Estimated by a model fitted to DFT

polar orthorhombic HfO2, nearest-neighbour configuration of substitutional Al on the Hf site and one Be atom in an interstitial position by ML-HSE06 (remark: shallow levels aren't counted) => transition level below conduction band (+2/+1) 5.7 eV
alpha-quartz SiO2, Sr on Si's site next to a vacancy of O by ML-HSE06 (remark: shallow levels aren't counted) => E_C − ε(+1/0) 5.5 eV
monoclinic ZrO2, complex of niobium replacing a zirconium atom and substitutional tungsten on the zirconium sublattice by ML-estimated HSE06 (remark: shallow levels aren't counted) => distance of the 0/-1 level below the conduction band 0.79 eV